A fitted model's guesses for known or invented materials (not calculations)

| Formula | Symmetry | System | Theory | Surface formation energy [J m-2] |
|---|---|---|---|---|
| K2NaLaO3 | Cmme | (221) surface | ML-DFT-r2SCAN | 0.45 |
| Y3Li2NaSe4S2(0 0 1) surface | Fddd | - | ML-DFT-r2SCAN | 0.49 |